compound & symmetry & theory & estimated E$_{g}$ [eV] \\
\hline
Rb$_{2}$Y$_{3}$BO$_{4}$N$_{2}$ & R$\bar{3}$m, #166 & ML-DD-r2SCANH with spin-orbit coupling & 5.1 \\
BeZn$_{3}$Hg$_{4}$Se$_{6}$S$_{2}$ & C2, #5 & ML-HSE06 & 1.4 \\
NaBrF$_{5}$ & P$\bar{1}$, #2 & ML-HSE06 & 4.2 \\
Ac4SbSi2O8Br & P21/m & ML-HSE06 & 2.9 \\